{"formula": "cubic BaSe(100)/orthorhombic CsPbBr3(010), fit 2", "xc": "ML-r2SCAN+rVV10", "interface dipole [eV]": -1.32}
{"formula": "hexagonal ZnO(11-20)/cubic Si(110), fit 3", "xc": "ML-r2SCAN+rVV10", "interface dipole [eV]": -0.57}
{"formula": "tetragonal Mo3B2(100)/rhombohedral Al2O3(0001)", "xc": "ML-r2SCAN+rVV10", "interface dipole [eV]": 0.91}
{"formula": "L21 Co2MnSn(110)/tetragonal SrWO4(101)", "xc": "ML-r2SCAN+rVV10", "interface dipole [eV]": 1.94}
{"formula": "orthorhombic V2B3(010)/monoclinic Cu2GeS3(010)", "xc": "ML-r2SCAN+rVV10", "interface dipole [eV]": -0.82}
{"formula": "cubic GaAs(100)/cubic ZnS(100), fit 2", "xc": "ML-r2SCAN+rVV10", "interface dipole [eV]": -0.26}
{"formula": "tetragonal BaNb4O6(001)/orthorhombic LaAsTe(001)", "xc": "ML-r2SCAN+rVV10", "interface dipole [eV]": -0.84}
{"formula": "α-Al(111)/tetragonal ThOS(001)", "xc": "ML-r2SCAN+rVV10", "interface dipole [eV]": -0.64}
{"formula": "Fm-3m SrS(100) on R-3m B(11-20)", "xc": "ML-r2SCAN+rVV10", "interface dipole [eV]": -1.52}
{"formula": "orthorhombic ZrPtGe(101)/cubic Li2S(110)", "xc": "ML-r2SCAN+rVV10", "interface dipole [eV]": 1.02}
{"formula": "rhombohedral TlBiS2(10-14)/half-Heusler VFeSb(110)", "xc": "ML-r2SCAN+rVV10", "interface dipole [eV]": -0.27}
{"formula": "α-W(110)/orthorhombic CaH2(100)", "xc": "ML-r2SCAN+rVV10", "interface dipole [eV]": 2.02}
{"formula": "I4/mmm K2HgO2(001) on R-3m Ba2NF(0001)", "xc": "ML-r2SCAN+rVV10", "interface dipole [eV]": -1.22}
{"formula": "cubic SnTe(110)/rhombohedral Ga2O3(0001)", "xc": "ML-r2SCAN+rVV10", "interface dipole [eV]": 0.15}
{"formula": "orthorhombic CaB2O4(101)/cubic SrTiO3(100)", "xc": "ML-r2SCAN+rVV10", "interface dipole [eV]": 0.30}
{"formula": "tetragonal ZrO2(001)/orthorhombic Sr2SnS4(100), fit 2", "xc": "ML-r2SCAN+rVV10", "interface dipole [eV]": 1.14}
{"formula": "tetragonal PbClF(001)/orthorhombic LaAsTe(101)", "xc": "ML-r2SCAN+rVV10", "interface dipole [eV]": 0.52}
{"formula": "tetragonal CoPt(100)/tetragonal BaHI(001)", "xc": "ML-r2SCAN+rVV10", "interface dipole [eV]": 0.68}
{"formula": "Cu3Au-type PaIr3(110)/rhombohedral ZnGeO3(0001)", "xc": "ML-r2SCAN+rVV10", "interface dipole [eV]": 0.19}
{"formula": "InSe(0001) [P-6m2]/rhombohedral Cs2O(0001)", "xc": "ML-r2SCAN+rVV10", "interface dipole [eV]": 2.59}
{"formula": "P4/nmm SnO(001) on P42/mnm GeO2(100)", "xc": "ML-r2SCAN+rVV10", "interface dipole [eV]": -1.50}
{"formula": "rhombohedral LiPb(11-20)/cubic Sc2O3(110)", "xc": "ML-r2SCAN+rVV10", "interface dipole [eV]": 1.50}
{"formula": "monoclinic Ta2O5(111)/ScNbS4(010) [P2/c]", "xc": "ML-r2SCAN+rVV10", "interface dipole [eV]": -0.14}
{"formula": "bcc Nb(110)/tetragonal SrTiN2(001)", "xc": "ML-r2SCAN+rVV10", "interface dipole [eV]": 3.54}